Machine-learning estimates, not calculations

Ag2BaSnSe4 (010) (I222)/Nd2O2Se (0001) (P-3m1) interface; estimated r²SCAN+rVV10; work of separation 0.6 J/m²
RuO$_{2}$(110) on Co$_{2}$B(211); estimated r²SCAN+rVV10; work of separation 2.5 J/m²
Nb$_{3}$B$_{2}$(111) on CaMg$_{2}$N$_{2}$(10$\bar{1}$1); estimated r²SCAN+rVV10 (remark: this method failed a lab check: work of separation); work of separation 2 J/m²
ZrB$_{2}$(10$\bar{1}$1) on NbSe$_{2}$(0001); estimated r²SCAN+rVV10; work of separation 1.6 J/m²
HfRu(110) on YbHg(111); estimated r²SCAN+rVV10; work of separation 2.6 J/m²
HfB$_{2}$(0001) on TaNi$_{2}$(001); estimated r²SCAN+rVV10; work of separation 5.5 J/m²
tetragonal YSi$_{2}$(101) on CoPt(001); estimated r²SCAN+rVV10; work of separation 4.7 J/m²
Ni$_{3}$Si(111) on CaAgAs(10$\bar{1}$0); estimated r²SCAN+rVV10 (remark: this method failed a lab check: work of separation); work of separation 2.4 J/m²